orthorhombic MgCu3Si2 (Immm); ML-DFT (r2SCAN); estimated band gap: 0.00 eV
β-Al0.5In0.25Ga1.25O3/β-Al1.5In0.5O3 on β-Al1.5In0.25Ga0.25O3(001); an ML model of a dielectric-dependent hybrid with spin–orbit coupling (remark: this method failed a lab check); electron barrier from the first layer into the second: 0.60 eV
Mg4ZnInAu16 (Imma); ML-DFT (r2SCAN); formation energy: -0.30 eV per atom
monoclinic CdV2O6 (cadmium metavanadate) (C2/c); ML-r²SCAN+U; electronic permittivity: 3.86
ScAlN2 (Pmm2); ML-DFT (r2SCAN); estimated band gap: 2.52 eV
cubic Na5Si5Tc2Ir3 (F-43m); ML-DFT (r2SCAN) (remark: without LO-TO splitting); highest zone-center phonon frequency: 444 cm⁻¹
orthorhombic La4O4VS2 (Pmmm), at T = 300 K; ML-DFT (r2SCAN); isotopically pure lattice thermal conductivity: 6.9 W/(m K)
calcium-zirconium-molybdenum glass (42 at.% Ca, 35 at.% Zr and 23 at.% Mo); ML-DFT (r2SCAN) (remark: a learned potential made the glass); formation energy: 0.27 eV/atom
monoclinic Cu2CdGeSe3S (Cm), point defect Nd_Cd; ML-r²SCAN with HSE06 band edges (remark: further charges may be stable; 4f levels left out); transition level above valence band (+1/0): 1.02 eV
rhombohedral CaV2N5 (R3); ML-PBEsol+U; static dielectric constant: 23.4
tetragonal LaRu2Si2 (P4/nmm), neutral point defect V_Si, in the silicon-rich limit; ML-DFT (r2SCAN); formation energy: 3.36 eV
rhombohedral La2YGeBiS2 (R-3m), neutral point defect V_S, in the sulfur-rich limit; ML-r²SCAN+rVV10; formation energy: 5.19 eV